ML estimates:

Calculations on Ge1 La1 Zn1 [P63/mmc, hexagonal] with ML-DFT-r2SCAN yield a vibrational free energy at 50 K of 24 meV per atom.

With ML-DFT-r2SCAN, we obtain for Ge1 La1 Sn1 [P63mc, hexagonal] a vibrational free energy at 50 K of 19 meV per atom.

With ML-DFT-r2SCAN, we obtain for Al1 Be1 Ge2 O7 [C2, monoclinic] a vibrational free energy at 50 K of 86 meV per atom.

With ML-DFT-r2SCAN, we obtain for Cu1 Ga1 Rh4 S8 [F-43m, cubic] a vibrational free energy at 50 K of 47 meV per atom.

With ML-DFT-r2SCAN, we obtain for Ga1 La1 Ru1 Ti1 [F-43m, cubic] a vibrational free energy at 50 K of 23 meV per atom.

With ML-DFT-r2SCAN, we obtain for Ag1 Ba1 O6 Se2 [C2/c, monoclinic] a vibrational free energy at 50 K of 57 meV per atom.

Calculations on Ag1 La1 S1 Te1 [P21/c, monoclinic] with ML-DFT-r2SCAN yield a vibrational free energy at 50 K of 22 meV per atom.

Calculations on B1 Ga6 Ni2 Sb2 Ta12 [R3m, rhombohedral] with ML-DFT-r2SCAN yield a vibrational free energy at 50 K of 33 meV per atom.

Calculations on C1 Sb2 V3 [P21/c, monoclinic] with ML-DFT-r2SCAN yield a vibrational free energy at 50 K of 47 meV per atom.

With ML-r2SCAN+rVV10, we obtain for yttrium monotelluride [P63/mmc, hexagonal] a vibrational free energy at 50 K of 21 meV per atom.

With ML-r2SCAN+rVV10, we obtain for Ga1 Na1 P2 Rb2 [Ibam, orthorhombic] a vibrational free energy at 50 K of 28 meV per atom.

With ML-DFT-r2SCAN, we obtain for As4 Ba3 Nb2 O18 [P-1, triclinic] a vibrational free energy at 50 K of 69 meV per atom.

With ML-DFT-r2SCAN, we obtain for Co1 Ge2 Mn1 [Pmn21, orthorhombic] a vibrational free energy at 50 K of 33 meV per atom.

With ML-DFT-r2SCAN, we obtain for Ir3 Rh1 Sn4 Sr2 [P-62m, hexagonal] a vibrational free energy at 50 K of 22 meV per atom.

Calculations on Ni1 O4 Sb1 [F-43m, cubic] with ML-r2SCAN+U yield a vibrational free energy at 50 K of 71 meV per atom.

With ML-DFT-r2SCAN, we obtain for Mn8Co8SiSn7 [P3m1] a vibrational free energy at 50 K of 33 meV per atom.

With ML-r2SCAN+rVV10, we obtain for K2LiAuBr6 [I4/mmm] a vibrational free energy at 50 K of 17 meV per atom.

Calculations on Bi2 Cu1 S4 [C2/m, monoclinic] with ML-r2SCAN+rVV10 yield a vibrational free energy at 50 K of 28 meV per atom.

Calculations on As3 Ca3 Ga1 [Pnma, orthorhombic] with ML-DFT-r2SCAN yield a vibrational free energy at 50 K of 28 meV per atom.

With ML-r2SCAN+U, we obtain for Ba1 O8 Ti1 V2 [Pccm, orthorhombic] a vibrational free energy at 50 K of 71 meV per atom.

Calculations on Mn2CuSi [I4/mmm] with ML-DFT-r2SCAN yield a vibrational free energy at 50 K of 39 meV per atom.

With ML-DFT-r2SCAN, we obtain for potassium tetraperoxotantalate [I-42m, tetragonal] a vibrational free energy at 50 K of 59 meV per atom.

With ML-DFT-r2SCAN, we obtain for O6 Rh1 Sr2 Tl1 [I4/m, tetragonal] a vibrational free energy at 50 K of 51 meV per atom.